Predictions of a model fitted to DFT for real and hypothetical materials (not calculations):

- film of LaMg2 (110) (Fd-3m) on NdSF (001) (P4/nmm): ML-r²SCAN+rVV10 with HSE06 band edges (remark: this method failed a lab check; 4f levels left out) Schottky barrier to the conduction band -0.4 eV